Machine-learning estimates, not calculations

According to surrogate hybrid DFT (HSE06), Pt hopping between interstitial positions in fluorite-type CaF<sub>2</sub> (neutral charge state) has a migration barrier of 1.07 eV.
At the ML-predicted hybrid DFT (HSE06) level, Mg on B's site next to interstitial Na in BN (F-43m) (remark: shallow levels aren't counted) shows a transition level above valence band (+1/0) of 0.19 eV.
According to ML-predicted hybrid DFT (HSE06), an As-on-Hf substitution paired with a W-on-Hf substitution (AsHf–WHf) in monoclinic HfO<sub>2</sub> (P2<sub>1</sub>/c) has a binding energy (positive if they attract) (As_Hf(-1) + W_Hf(0) → As_Hf–W_Hf(-1)) of 0.1 eV.
At the ML-hybrid DFT (HSE06) level, an interstitial Cr atom paired with an interstitial Li atom (Cr<sub>i</sub>–Li<sub>i</sub>) in Ge shows a binding energy (positive if they attract) (Cr_i(0) + Li_i(+1) → Cr_i–Li_i(+1)) of 0.41 eV.
At the ML-hybrid DFT (HSE06) level, a La-on-W substitution paired with a Mg-on-W substitution (LaW–MgW) in 2H-WS<sub>2</sub> (P6<sub>3</sub>/mmc) shows a binding energy (positive if they attract) (La_W(-1) + Mg_W(0) → La_W–Mg_W(-1)) of 1.46 eV.
At the ML-hybrid DFT (HSE06) level, a Cl-on-N substitution paired with a Mn-on-Ga substitution (ClN–MnGa) in GaN shows a binding energy (positive if they attract) (Cl_N(+2) + Mn_Ga(0) → Cl_N–Mn_Ga(+2)) of 0.59 eV.
At the ML-estimated hybrid DFT (HSE06) level, Bi hopping between interstitial positions in ZnTe (2+ charge state) shows a migration barrier of 1.23 eV.
According to ML-hybrid DFT (HSE06), a Sb-on-Zn substitution paired with a Ta-on-Zn substitution (SbZn–TaZn) in ZnO (remark: shallow levels aren't counted) has a transition level above valence band (+4/+3) of 1.13 eV.
At the ML-hybrid DFT (HSE06) level, a Ca-on-Al substitution paired with an In-on-Al substitution (CaAl–InAl) in AlN shows a binding energy (positive if they attract) (Ca_Al(+1) + In_Al(0) → Ca_Al–In_Al(+1)) of -0.02 eV.
According to ML-hybrid DFT (HSE06), a Fe-on-Al substitution paired with a Hf-on-Al substitution (FeAl–HfAl) in α-Al<sub>2</sub>O<sub>3</sub> has a binding energy (positive if they attract) (Fe_Al(-1) + Hf_Al(+1) → Fe_Al–Hf_Al(0)) of 1.01 eV.
At the surrogate DFT (r2SCAN) level, Vac<sub>Si</sub>-mediated Ni<sub>Si</sub> diffusion in 3C-SiC (1+ charge state) shows a migration barrier of 4.78 eV.
At the surrogate hybrid DFT (HSE06) level, an In-on-Zr substitution paired with an interstitial Mn atom (In<sub>Zr</sub>–Mn<sub>i</sub>) in HfZrO<sub>4</sub> (Pc) (ordered arrangement of the alloy atoms) shows a binding energy (positive if they attract) (Fermi level at mid-gap) of 0.66 eV.